Compound & Theory & Remark & Formation energy [eV/atom] \\
\hline
amorphous Al$_{0.51}$Si$_{0.49}$O$_{1.5}$N$_{0.17}$ & ML-r2SCAN+rVV10 & a learned potential made the glass & -2.84 \\
amorphous SiO$_2$-B$_2$O$_3$-Al$_2$O$_3$-P$_2$O$_5$ (21.7 mol% B$_2$O$_3$, 19.4 mol% Al$_2$O$_3$ and 14 mol% P$_2$O$_5$, balance SiO$_2$) & ML-r2SCAN+rVV10 & a learned potential made the glass & -2.78 \\